Estimates, from a fitted model

# ML-estimated c-axis lattice constant [angstroms]; ML-estimated polycrystalline Young's modulus [GPa]
NdAlTeO₆ (P3̄1c): 6.0, 191
PdAlGaSe₄ (I4̄2m): 10.5, 55
ErGa₂Ge₂ (P3̄m1): 6.8, 93
CeMn₉Rh₄Si₆ (P4₂/nmc): 6.6, 216
Rh₃Si (P6₃/mmc): 6.1, 248
Ag₃Ge₀.₀₃Sb₀.₉₇Se₄ (I4̄2m): 12.0, 31.1
GdAgCdP₂ (P3̄m1): 7.5, 93
ErPd₆In₆ (P6/mmm): 6.9, 117
P₀.₅As₀.₅I₃ (R3̄): 22.3, 15.4
Zr₂GeN (P6₃/mmc): 13.9, 229
Rb3TeClO4 (P4/nmm): 9.8, 30.1
YMnPO (P4/nmm): 8.7, 103
Yb₆Pd₈OF₃₂ (R3̄): 8.2, 69
Hf₀.₆₉Zr₀.₃₁B₂ (P6/mmm): 4.33, 538
Nd₀.₉Tb₀.₁AlSi (I4₁md): 15.9, 143
Ca₄I₆O (P6₃mc): 7.9, 26.2